Estimates for ideal, clean interfaces

Rh (110) [Fm-3m]/Ta2GaC (0001) [P63/mmc] stack by ML-estimated r²SCAN+rVV10 -> work of separation per unit area 6.19 J/m^2
P63/mmc NbSe2(0001) on P4/mmm TaRu(101) by ML-estimated r²SCAN+rVV10 -> work of separation per unit area 2.34 J/m^2
Au (110) [Fm-3m]/Be (10-11) [P63/mmc] stack by ML-estimated r²SCAN+rVV10 -> work of separation per unit area 2.96 J/m^2
LuIr2 (100) [Fd-3m]/Ru (10-10) [P63/mmc] stack by ML-estimated r²SCAN+rVV10 -> work of separation per unit area 4.41 J/m^2
W2C (111) [Pbcn]/Nb3B2 (100) [P4/mbm] stack by ML-estimated r²SCAN+rVV10 -> work of separation per unit area 5.15 J/m^2
Li (110) [Im-3m]/SrAgP (0001) [P63/mmc] stack by ML-estimated r²SCAN+rVV10 (remark: this method failed a lab check: work of separation) -> work of separation per unit area 1.42 J/m^2
NbN (10-10) [P-6m2]/Ti2InN (10-10) [P63/mmc] stack by ML-estimated r²SCAN+rVV10 -> work of separation per unit area 2.23 J/m^2
Rb2Se (110) [Fm-3m]/ZrGeTe4 (010) [Cmc21] stack by ML-estimated r²SCAN+rVV10 -> work of separation per unit area 0.35 J/m^2
Mg (0001) [P63/mmc]/GaN (110) [F-43m] stack by ML-estimated r²SCAN+rVV10 (remark: this method failed a lab check: work of separation) -> work of separation per unit area 1.58 J/m^2
Ni3Si (100) [Pm-3m]/GeO2 (10-11) [P3121] stack by ML-estimated r²SCAN+rVV10 (remark: this method failed a lab check: work of separation) -> work of separation per unit area 2.6 J/m^2
Pmmn CuTe(001) on Fm-3m Co(110) by ML-estimated r²SCAN+rVV10 -> work of separation per unit area 1.54 J/m^2
Mg (0001) [P63/mmc]/PtAl (110) [P213] stack by ML-estimated r²SCAN+rVV10 -> work of separation per unit area 2.69 J/m^2
YH2 (111) [Fm-3m]/Cu2GeS3 (010) [Cc] stack by ML-estimated r²SCAN+rVV10 (remark: this method failed a lab check: work of separation) -> work of separation per unit area 1.7 J/m^2
TiN (110)/AgMg (110) interface by ML-estimated r²SCAN+rVV10 (remark: this method has passed no lab check, and failed one on pairs that react) -> interface separation energy 2.18 J/m^2
I4/mmm In(001) on Pnma NiSi(011) by ML-estimated r²SCAN+rVV10 -> work of separation per unit area 1.71 J/m^2
Nb(110) on WO2(100) (tugarinovite structure) by ML-estimated r²SCAN+rVV10 (remark: this method has passed no lab check, and failed one on pairs that react) -> interface separation energy 3.01 J/m^2
Mo2B (101)/Ti (0001) interface by ML-estimated r²SCAN+rVV10 (remark: this method has passed no lab check, and failed one on pairs that react) -> interface separation energy 5.17 J/m^2
Mo3Ga (110) [Pm-3n]/Pt3Si (11-1) [C2/m] stack by ML-estimated r²SCAN+rVV10 -> work of separation per unit area 4.74 J/m^2
Zr5Te4 (110) [I4/m]/RbNdS2 (10-14) [R-3m] stack by ML-estimated r²SCAN+rVV10 (remark: this method failed a lab check: work of separation) -> work of separation per unit area 0.52 J/m^2
TaB (001) [Cmcm]/V3Ge (100) [Pm-3n] stack by ML-estimated r²SCAN+rVV10 -> work of separation per unit area 4.51 J/m^2
AuZn (110) [Pm-3m]/Al (110) [Fm-3m] stack by ML-estimated r²SCAN+rVV10 -> work of separation per unit area 2.27 J/m^2
P-421c Pd4Se(100) on Im-3m Mo(110) by ML-estimated r²SCAN+rVV10 -> work of separation per unit area 4.58 J/m^2
I4/mcm Hf2Ge(101) on Im-3m K(100) by ML-estimated r²SCAN+rVV10 -> work of separation per unit area 0.68 J/m^2
NiTe2 (0001) [P-3m1]/WN (0001) [P-6m2] stack by ML-estimated r²SCAN+rVV10 -> work of separation per unit area 2.3 J/m^2
I-42m V3S(100) on Pm-3m HfRu(110) by ML-estimated r²SCAN+rVV10 -> work of separation per unit area 3.74 J/m^2
Ba2ZnAs2 (010) [Ibam]/Zr2N2S (0001) [P63/mmc] stack by ML-estimated r²SCAN+rVV10 -> work of separation per unit area 0.9 J/m^2
V3Ge (100) [Pm-3n]/HgCdTe2 (001) [P-4m2] [zincblende (100)] stack by ML-estimated r²SCAN+rVV10 (remark: this method failed a lab check: work of separation) -> work of separation per unit area 1.69 J/m^2
Ir (111) [Fm-3m]/ScPdSb (110) [F-43m] stack by ML-estimated r²SCAN+rVV10 (remark: this method failed a lab check: work of separation) -> work of separation per unit area 3.35 J/m^2
W (100) [Pm-3n]/Nb2Se (001) [C2/m] stack by ML-estimated r²SCAN+rVV10 -> work of separation per unit area 2.84 J/m^2
WSi-ended W5Si3 (110)/Ca (111) interface by ML-estimated r²SCAN+rVV10 (remark: this method has passed no lab check, and failed one on pairs that react) -> interface separation energy 2.49 J/m^2
W2B (101)/Pd (001) interface by ML-estimated r²SCAN+rVV10 (remark: this method has passed no lab check, and failed one on pairs that react) -> interface separation energy 5.09 J/m^2
W (110) [Pm-3n]/CaMg2N2 (10-11) [P-3m1] stack by ML-estimated r²SCAN+rVV10 (remark: this method failed a lab check: work of separation) -> work of separation per unit area 2.75 J/m^2